Surrogate-model predictions

surrogate HSE06 gives Mo in place of one Al atom next to a Mn_i interstitial in wurtzite AlN (P63mc) a pair binding energy (Mo_Al(+2) + Mn_i(+2) → Mo_Al–Mn_i(+4)) of -1.41 eV. surrogate HSE06 predicts that an In_C substitution next to Te at a C site in 4H-SiC has an equilibrium binding energy at mid-gap of 0.87 eV. surrogate HSE06 predicts that the Sc_Si-V_Si pair in α-quartz SiO2 has a fixed-charge binding energy (q = +1) of 3.63 eV. ML-predicted HSE06 gives a nearest-neighbor pair of the Hf vacancy and substitutional Y on the Hf sublattice in monoclinic HfO2 (P21/c) a binding energy for Y_Hf(-1) + v_Hf(+1) → Y_Hf–v_Hf(0) of 0.67 eV. surrogate HSE06 gives the nearest-neighbour configuration of the Li-on-Mg substitution and the Ga-on-O substitution in rock-salt MgO an equilibrium binding energy at the conduction band's bottom of -0.29 eV. surrogate HSE06 gives a complex of Re substituting for Zr and one S atom in place of a host O atom at nearest-neighbour separation in monoclinic ZrO2 a fixed-charge binding energy (q = +2) of 0.43 eV. ML-predicted HSE06 predicts that the P_Si-C_i pair in diamond cubic Si (Fd-3m) has a reaction energy gain for P_Si(+1) + C_i(-1) → P_Si–C_i(0) of 0.86 eV. ML-predicted HSE06 gives a nearest-neighbor pair of a Fe_i interstitial and substitutional Li on the In sublattice in CuAu-type InGaAs2 (an ordered alloy) a charge-neutral pair binding energy of 1.6 eV. surrogate HSE06 gives a C_i interstitial beside Y on the B site in cubic BN a pair binding energy (Y_B(0) + C_i(-2) → Y_B–C_i(-2)) of 1.56 eV. ML-predicted HSE06 predicts that a complex of a Mn_Al substitution and a Sn_Al substitution in α-Al2O3 has a binding energy (attraction positive) for Mn_Al(0) + Sn_Al(+1) → Mn_Al–Sn_Al(+1) of 0.16 eV. estimated HSE06 gives a complex of Mo at a Ga site and substitutional Sn on the Ga sublattice in β-Ga2O3 a pair binding energy at total charge +4 of -1.07 eV. estimated HSE06 predicts that B occupying one Cd site adjacent to one C atom in place of a host Te atom in zinc-blende CdTe has a binding energy when E_F lies at the conduction band's bottom of 0.53 eV. ML-predicted HSE06 gives La on Ga's site next to Sc on Ga's site in zinc-blende GaAs a binding energy of the neutral pair of 0.01 eV. surrogate HSE06 gives an interstitial F atom as a nearest neighbour of the Te-on-O substitution in wurtzite ZnO a fixed-charge binding energy for Te_O(+2) + F_i(0) → Te_O–F_i(+2) of 1.81 eV. surrogate HSE06 predicts that silver replacing a gallium atom next to a Na_i interstitial in wurtzite GaN has an association energy for Ag_Ga(-2) + Na_i(+1) → Ag_Ga–Na_i(-1) of 1.38 eV. ML-predicted HSE06 predicts that an Ag_Zn substitution paired with Ti in place of one Zn atom in crystalline InGaZnO4, with Ga and Zn ordered in rows has a defect-pair binding energy for Ag_Zn(0) + Ti_Zn(+2) → Ag_Zn–Ti_Zn(+2) of 0.2 eV. ML-HSE06 gives the As-on-Ge substitution and a single Cu atom replacing Ge on neighbouring sites in diamond-cubic Ge a binding energy (positive if they attract) (Fermi level at the valence band's top) of 0.74 eV. ML-estimated HSE06 gives a complex of substitutional magnesium on the silicon sublattice and rhenium in place of one silicon atom in β-Si3N4 a binding energy of the +1 complex of 1.55 eV. surrogate HSE06 gives the P monovacancy adjacent to S at a site normally held by P in zinc-blende GaP a defect-pair binding energy for S_P(+1) + v_P(-1) → S_P–v_P(0) of 0.59 eV. estimated HSE06 gives the Cl_i defect directly beside Si occupying one Sn site in rutile SnO2 a binding energy for Si_Sn(0) + Cl_i(+1) → Si_Sn–Cl_i(+1) of 0.78 eV.